Estimates, from a fitted model

Columns: ML-estimated static dielectric constant; ML-estimated bulk modulus K [GPa]; ML-estimated high-frequency dielectric constant
Ba₂YNbCe₀.₀₁₆₂Pr₀.₀₀₁₈O₆.₀₄: 43, 145, 4.45
Sr₂DyNbCe₀.₀₀₇₂Y₀.₀₁₀₈O₆.₀₄: 29, 141, 4.22
Eu6Ti2S7O6: 20, 101, 7.1
CuBi₄O₇: 30, 63, 6.1
Li₃GaN₁.₆P₀.₄: 14, 79, 5.5
ErFe₃Tm₄O₁₂: 22, 175, 4.61
Sm₀.₉₉Ca₀.₀₁FeO₃: 27, 182, 5.4
Ca₄LaFe₃O₁₀: 21, 136, 4.56
KCd₄Sc₃O₉: 19, 132, 4.13
PbTiO4: 35, 178, 5.8
Mg0.75Co0.25MoN2: 17, 220, 10.5
Ba2Ho0.3La0.7NbCe0.018O6.04: 44, 126, 4.48
Cs₃IO₅: 8, 25.9, 2.87
GeMo₃O₈: 16, 227, 6.3
PbZr0.9Ti0.1O3: 110, 109, 5.5
RbSbO₃: 9, 68, 2.96